Estimates, from a fitted model

For each compound: ML-estimated thermal conductivity [W/(m K)]; ML-estimated Debye temperature [K]; ML-estimated compression modulus [gigapascals]; ML-estimated average volume per atom [Å³]
Pnma NiSb3, 20.5 240 86 22.9
Al2O7Si2, 9.7 805 163 10.62
Mo2P2O9, 8.3 494 64 12.06
Cd0.87Be0.13Te, 1.70 166 43.6 31.8
Gd9S22Sb3SeZn2, 0.85 263 63 22.1
Ca9AlGa5Sb12, 1.39 240 43.8 28.5
KS3Ta, 1.25 222 34.2 23.9
Mg0.8Zn0.2O, 9.6 787 158 9.43
ScSnTe3, 1.10 173 30.1 31.3
Ni3Si2Te6, 5.7 184 42.2 23.2
LuNaO8W2, 2.85 315 117 12.21
GeTa4Te4 (#55), 1.52 178 43.2 25.5
SrTiGe2O7, 2.00 437 100 13.24
C2MgO6Sr, 3.14 492 83 11.31
Ag3OS4, 0.55 168 29.9 20.2
Ca0.5Mg1.5C, 9.0 643 86 15.22